Estimates, from a fitted model

# ML-estimated highest phonon frequency [cm⁻¹]; ML-estimated bulk modulus B [GPa]; ML-estimated thermal conductivity [W/(cm K)]; ML-estimated thermal expansion coefficient [10⁻⁶ K⁻¹]; ML-estimated rigidity modulus [GPa]
InPS3 = 536 30.4 0.0151 14 15.2
Nd0.15Ce0.85B6.2 = 1299 173 0.438 5.8 116
Cs3Sn2Te6 = 207 11.7 0.00449 28 6.4
Ge5Se8 = 317 19.4 0.0224 17 12.3
Ba2CuO3 = 495 95 0.0199 15 44.2
Bi2NaIO6 = 714 48.0 0.0082 21 23.3
Ba2SrWN4 = 871 73 0.0189 12 34.4
MoN3Y = 941 95 0.077 8 57
Rb2Te5 (space group P2_12_12_1, #19) = 168 13.9 0.0064 31 8.3
Na3ScGa2S6 = 408 39.9 0.0152 17 19.9
Sr2Fe0.43Ni0.57TeO6 = 757 143 0.0268 11 57
Ca3ZnN2O = 696 94 0.0389 13 56
SrAl1.9917Si0.0057Ge0.001Fe0.0016O4 = 930 95 0.0296 7.9 47.9
TbAl0.987N0.063Ge0.96 = 374 84 0.154 13 53
KGa(NH2)4 = 3320 23.4 0.0233 22 14.3
TbPS2O8 = 1277 46.8 0.0202 16 24.7
K3Pr4Cr3Si6O24 = 1002 104 0.0213 10 55
AgDyS2 (space group R-3m, #166) = 282 64 0.0112 12 23.0
Yb2In2Te7S11 = 351 32.1 0.0090 16 15.8
SnCu(AsSe3)2 = 266 30.2 0.0125 14 14.0
K6Mo10O33 = 993 25.2 0.0262 30 14.2
Ca2Co0.06Ni2.94F10 = 521 84 0.0381 13 36.3
Lu2Pb3O7 (space group P6_3/mmc, #194) = 616 93 0.0221 11 40.3
TiAs2 = 311 125 0.059 12 79